Throughout this document, values are a machine-learned model's estimates of what the named functional would produce, not calculations or measurements. Some random noise has been added.

According to estimated DFT (r2SCAN), the bulk-to-interface segregation energy for substitutional aluminum on the Si site at the interface between ZrIr₃ and Si(111) (remark: an idealized interface) equals about -1.5 eV.
Method: estimated DFT (r2SCAN); property: energy of segregation (dopant at the optimal interface site minus dopant in the semiconductor); structure: one niobium atom in an interstitial position in the interfacial region of ScGa₃/Si(110) (remark: an idealized interface); value: about -2.2 eV.
The entry for the Cr/Si(111) interface with the tellurium-on-Si substitution (remark: an idealized interface) records the estimated DFT (r2SCAN) segregation energy (energy change on moving the dopant from inside the semiconductor to its most stable interface site) as -1.93 eV.
Applied to an interstitial silver atom placed at the RhGe (MnP type)-on-Si(100) interface (remark: an idealized interface), estimated DFT (r2SCAN) gives the best-site segregation energy (interface minus semiconductor interior) as -2.0 eV.
The estimated DFT (r2SCAN) result for the energy of segregation (dopant at the optimal interface site minus dopant in the semiconductor) of the Sn_Si substitutional defect at the junction of Al and Si(111) (remark: an idealized interface) is about -0.73 eV.
Result for a single sulfur atom replacing Si at the interface that Si(111) forms with Ir (remark: an idealized interface), estimated DFT (r2SCAN) level, segregation energy: -1.99 eV.
Turning to the titanium interstitial in the interfacial region of amorphous Zn₀.₇Zr₀.₃O₁.₃/Si(100) (remark: an idealized interface; a learned potential made the glass), the estimated DFT (r2SCAN) segregation energy (negative when the best interface site is more stable than a site inside the semiconductor) amounts to -1.40 eV.
Estimated DFT (r2SCAN) segregation energy for substitutional selenium in the interfacial region of ScNi₂Ga/Si(110) (remark: an idealized interface): about -1.88 eV.
The entry for a single copper interstitial sitting between the Ta₅B₆ film and the Si(110) surface (remark: an idealized interface) records the estimated DFT (r2SCAN) best-site segregation energy as -1.5 eV.
Within the estimated DFT (r2SCAN) approximation, the bulk-to-interface transfer energy (dopant energy at the best interface site minus that in the semiconductor) for phosphorus at a site normally held by Si at the interface of Si(110) with an overlayer of IrSn₂ (remark: an idealized interface) takes the value -1.0 eV.
Going by estimated DFT (r2SCAN), the segregation energy (energy change on moving the dopant from inside the semiconductor to its most stable interface site) for an extra carbon atom between lattice sites at the interface of TaNi₃ on Si(100) (remark: an idealized interface) should be -2.2 eV.
